Machine-learning estimates, not calculations

| crystal | space group | case | theory | association energy (isolated defects minus complex) for F_O• + Mo_Hf′′′ → (F_O–Mo_Hf)′′ [eV] |
|---|---|---|---|---|
| monoclinic HfO2 | P21/c, #14 | fluorine replacing oxygen neighboring molybdenum replacing hafnium (FO–MoHf) | ML-estimated HSE | 1.09 |